Surrogate-model predictions

formula	method	ideal work of separation (W_sep) [J m⁻²]
tetragonal tungsten disilicide (001)/tetragonal Y2BiO2 (001)	surrogate r2SCAN+rVV10	2.78
trigonal tin diselenide (0001)/cubic rubidium bromide (100)	surrogate r2SCAN+rVV10	0.22